Calculated results with some random noise added

wurtzite GaN, Li–Zn defect pair (Li_i–Zn_Ga) by approximate hybrid DFT (HSE06) => E_bind ((Zn_Ga-Li_i)[0] formed from Zn_Ga[-] + Li_i[+], positive means attraction) 0.68 eV
monoclinic HfO2, vacancy–La defect pair (V_O–La_Hf) by approximate hybrid DFT (HSE06) => E_bind (EF at midgap, positive means attraction) 1.21 eV
diamond cubic Si [Fd-3m, #227], F–Sb defect pair (F_i–Sb_Si) by approximate hybrid DFT (HSE06) => E_bind (EF at midgap, positive means attraction) -0.06 eV
α-quartz SiO2 [P3_221, #154], vacancy–Sn defect pair (V_Si–Sn_Si) by approximate hybrid DFT (HSE06) (remark: Sn_Si–v_Si(-1) can rearrange into a lower defect; Sn_Si–v_Si can rearrange into a lower defect) => E_bind ((Sn_Si-V_Si)[-] formed from Sn_Si[0] + V_Si[-], positive means attraction) 2.98 eV
bixbyite Y2O3, O–Zr defect pair (O_i–Zr_Y) by approximate hybrid DFT (HSE06) => E_bind (EF at midgap, positive means attraction) 0.82 eV
ZnGaInO4 [P2/m, #10], Si–F defect pair (Si_Ga–F_O), long-range-ordered alloy by approximate hybrid DFT (HSE06) => E_bind ((F_O-Si_Ga)[2+] formed from F_O[+] + Si_Ga[+], positive means attraction) -0.18 eV
β-Si3N4 [P6_3/m, #176], Mg–Hf defect pair (Mg_Si–Hf_Si) by approximate hybrid DFT (HSE06) => E_bind (neutral pair from neutral constituents, positive means attraction) 0.65 eV
antiferrodistortive TiSrO3, vacancy–Na defect pair (V_O–Na_Sr) by approximate hybrid DFT (HSE06) (remark: sensitive to the host's soft mode; the perfect host can distort, which the reference lacks) => E_bind ((Na_Sr-V_O)[+] formed from Na_Sr[-] + V_O[2+], positive means attraction) 0.25 eV
monoclinic ZrO2, Mg–La defect pair (Mg_Zr–La_Zr) by approximate hybrid DFT (HSE06) (remark: the host may rearrange around La_Zr–Mg_Zr(+1); a lower state of La_Zr–Mg_Zr(+1) may be missing; the host may rearrange around Mg_Zr(+1)) => E_bind ((La_Zr-Mg_Zr)[+] formed from La_Zr[0] + Mg_Zr[+], positive means attraction) 1.28 eV
ZrHfO4 [Pc, #7], Mg–La defect pair (Mg_Hf–La_Zr), long-range-ordered alloy by approximate hybrid DFT (HSE06) (remark: the host may rearrange around La_Zr–Mg_Hf(+1); the host may rearrange around Mg_Hf(+1); a lower state of Mg_Hf(+1) may be missing) => E_bind ((La_Zr-Mg_Hf)[+] formed from La_Zr[0] + Mg_Hf[+], positive means attraction) 1.15 eV
wurtzite ZnO [P63mc], Cu on Zn's site next to interstitial Zn by approximate hybrid DFT (HSE06) => E_bind (neutral pair from neutral constituents, positive means attraction) 2.52 eV
zinc-blende CdTe, tellurium–cadmium divacancy (V_Te–V_Cd) by approximate hybrid DFT (HSE06) => E_bind ((V_Cd-V_Te)[2+] formed from V_Cd[0] + V_Te[2+], positive means attraction) 0.73 eV
rutile GeO2, As–As defect pair (As_Ge–As_Ge) by approximate hybrid DFT (HSE06) => E_bind ((As_Ge-As_Ge)[2+] formed from As_Ge[+] + As_Ge[+], positive means attraction) -0.49 eV
molybdenite (MoS2) [P6_3/mmc, #194], P–P defect pair (P_S–P_S) by approximate hybrid DFT (HSE06) (remark: P_S–P_S(-2) has its parts in two layers) => E_bind (EF at the CBM, positive means attraction) -0.33 eV
rhombohedral LaAlO3 [R-3c], N on O's site next to Si on Al's site by approximate hybrid DFT (HSE06) (remark: N_O–Si_Al(+5) may not be converged) => E_bind ((N_O-Si_Al)[5+] formed from N_O[4+] + Si_Al[+], positive means attraction) -0.44 eV
h-BN [P63/mmc], Mg on B's site next to a vacancy of B by approximate hybrid DFT (HSE06) (remark: Mg_B–v_B(-3) may not be converged; Mg_B–v_B can rearrange into a lower defect; v_B can rearrange into a lower defect) => E_bind ((Mg_B-V_B)[3-] formed from Mg_B[-] + V_B[2-], positive means attraction) 1.01 eV
C [Fd-3m], Sn on C's site next to interstitial C by approximate hybrid DFT (HSE06) (remark: Sn_C–C_i(+1) may not be converged) => E_bind ((Sn_C-C_i)[+] formed from Sn_C[0] + C_i[+], positive means attraction) 2.12 eV
HfSiO4 [I41/amd], La on Hf's site next to N on O's site by approximate hybrid DFT (HSE06) (remark: La_Hf–N_O(+4) may not be converged; the host may rearrange around La_Hf–N_O(+4); N_O(+5) may not be converged; the host may rearrange around N_O(+5)) => E_bind ((La_Hf-N_O)[4+] formed from La_Hf[-] + N_O[5+], positive means attraction) 1.73 eV
cubic GaAs, vacancy–N defect pair (V_As–N_As) by approximate hybrid DFT (HSE06) (remark: N_As–v_As can rearrange into a lower defect; v_As can rearrange into a lower defect) => E_bind (neutral pair from neutral constituents, positive means attraction) 0.28 eV
α-Al2O3 [R-3c], C on O's site next to Zn on Al's site by approximate hybrid DFT (HSE06) (remark: C_O–Zn_Al(-3) has rearranged away from the named sites) => E_bind ((C_O-Zn_Al)[3-] formed from C_O[2-] + Zn_Al[-], positive means attraction) -0.15 eV
4H-SiC [P6_3mc, #186], N–C defect pair (N_i–C_i) by approximate hybrid DFT (HSE06) (remark: N_i can rearrange into a lower defect) => E_bind (EF at the CBM, positive means attraction) 1.91 eV
A-La2O3, Zr–Si defect pair (Zr_La–Si_La) by approximate hybrid DFT (HSE06) => E_bind ((Si_La-Zr_La)[2+] formed from Si_La[+] + Zr_La[+], positive means attraction) 0.56 eV
wurtzite AlN, S–Ge defect pair (S_N–Ge_Al) by approximate hybrid DFT (HSE06) => E_bind ((Ge_Al-S_N)[2+] formed from Ge_Al[+] + S_N[+], positive means attraction) -0.69 eV
rock-salt MgO, N–Al defect pair (N_O–Al_Mg) by approximate hybrid DFT (HSE06) => E_bind (neutral pair from neutral constituents, positive means attraction) 4.97 eV